Neural-network predictions for real and hypothetical materials

Calculations on CaAl4Ni7SnO16 in R3, no. 146 with ML-r²SCAN+U and HSE06 yield a strongest infrared line of 480 cm-1.
Calculations on La3Y3BiF21 in C2/m with ML-r2SCAN meta-GGA yield a strongest infrared line of 291 cm-1.
Calculations on InS in I4/mcm with ML-r²SCAN+rVV10 and r²SCAN yield a strongest infrared line of 192 cm-1.
With ML-r2SCAN meta-GGA, we obtain for Sr2ThNb2WO12 in C2/c, no. 15 a strongest infrared line of 502 cm-1.
Calculations on Tm2O2Te in P-3m1, no. 164 with ML-r2SCAN meta-GGA yield a strongest infrared line of 360 cm-1.
Calculations on ZrOF3 in Cmcm, no. 63 with ML-r²SCAN+rVV10 and r²SCAN yield a strongest infrared line of 430 cm-1.
Calculations on Cr2PdO5 in C2/c, no. 15 with ML-r²SCAN+U and HSE06 yield a strongest infrared line of 581 cm-1.
Calculations on MgCoF5 in C2/c, no. 15 with ML-r²SCAN+U and HSE06 yield a strongest infrared line of 583 cm-1.
Calculations on Cs2Cr(NO3)5 in P3221 with ML-r²SCAN+U and HSE06 yield a strongest infrared line of 1417 cm-1.
Calculations on Ba3MgNiO6 in I-4, no. 82 with ML-r²SCAN+U and HSE06 yield a strongest infrared line of 461 cm-1.
With ML-r²SCAN+rVV10 and r²SCAN, we obtain for MgGa2Sn4Te4Se5 in P-3c1, no. 165 a strongest infrared line of 149 cm-1.
Calculations on BaRaV4Co4O16 in P21/m, no. 11 with ML-r²SCAN+U and HSE06 yield a strongest infrared line of 798 cm-1.